trigonal CaAs2O6 in #162 by ML-r2SCAN -> m* (hole polaron) 12.7 mₑ
orthorhombic LiTiO5P by ML-r2SCAN -> m* (hole polaron) 7.9 mₑ
monoclinic CaAsSi in #5 by ML-r2SCAN -> m* (hole polaron) 0.49 mₑ
orthorhombic CaCdCu2Se4 in #31 by ML-r2SCAN -> m* (hole polaron) 1.52 mₑ
trigonal NbSiS3 in #162 by ML-r2SCAN+rVV10 and r2SCAN -> m* (hole polaron) 2.00 mₑ
tetragonal P2InAlS4 in #82 by ML-r2SCAN -> m* (hole polaron) 1.72 mₑ
orthorhombic Ga2MgS4 in #70 by ML-r2SCAN -> m* (hole polaron) 1.56 mₑ
cubic InGa7As8 in #216 by ML-r2SCAN -> m* (hole polaron) 0.43 mₑ
Ni2SiO4 in P4122 by ML-r2SCAN -> m* (hole polaron) 5.5 mₑ
orthorhombic TaSr2N3 in #36 by ML-r2SCAN -> m* (hole polaron) 7.0 mₑ
monoclinic Ag2In4Se7S in #5 by ML-r2SCAN -> m* (hole polaron) 1.22 mₑ
hexagonal Bi2Si3O9 in #176 by ML-r2SCAN -> m* (hole polaron) 4.1 mₑ
tetragonal PdNaAsS4 in #140 by ML-r2SCAN -> m* (hole polaron) 1.89 mₑ
tetragonal ZnSrBaN2 in #107 by ML-r2SCAN -> m* (hole polaron) 1.85 mₑ
olivine-type Mg2SiSe4 by ML-r2SCAN+rVV10 and r2SCAN -> m* (hole polaron) 1.27 mₑ
orthorhombic Ga2MgC2 in #58 by ML-r2SCAN -> m* (hole polaron) 0.84 mₑ
Sr5Se4S in I4/mmm by ML-r2SCAN+rVV10 and r2SCAN -> m* (hole polaron) 1.25 mₑ
K6Li3VSe2S5 in P-1 by ML-r2SCAN -> m* (hole polaron) 6.2 mₑ
trigonal Mg3Ca2Te10O25 in #156 by ML-r2SCAN -> m* (hole polaron) 13.1 mₑ
Tl2GeS4 in P21/c by ML-r2SCAN+rVV10 and r2SCAN -> m* (hole polaron) 2.37 mₑ
YBeVO4 in P21/m by ML-r2SCAN -> m* (hole polaron) 8.2 mₑ
tetragonal Ag3Al3Sc2P6O24 in #123 by ML-r2SCAN -> m* (hole polaron) 10.4 mₑ
tetragonal SnHfO4 in #109 by ML-r2SCAN -> m* (hole polaron) 3.41 mₑ
InGeNbO6 in P42nm by ML-r2SCAN -> m* (hole polaron) 3.37 mₑ
tetragonal Sn3Pb2S8 in #126 by ML-r2SCAN+rVV10 and r2SCAN -> m* (hole polaron) 1.52 mₑ
monoclinic Au3As11 in #8 by ML-r2SCAN -> m* (hole polaron) 0.293 mₑ
orthorhombic CuB2C2 in #58 by ML-r2SCAN -> m* (hole polaron) 0.89 mₑ
tetragonal Hf2La2O5Se2 in #139 by ML-r2SCAN -> m* (hole polaron) 1.51 mₑ
rhombohedral InBS3 in #148 by ML-r2SCAN+rVV10 and r2SCAN -> m* (hole polaron) 1.63 mₑ
orthorhombic MgSe2O5 in #60 by ML-r2SCAN -> m* (hole polaron) 3.09 mₑ
cubic YLiGe in #216 by ML-r2SCAN -> m* (hole polaron) 0.71 mₑ
rhombohedral AcKS2 in #166 by ML-r2SCAN+rVV10 and r2SCAN -> m* (hole polaron) 3.32 mₑ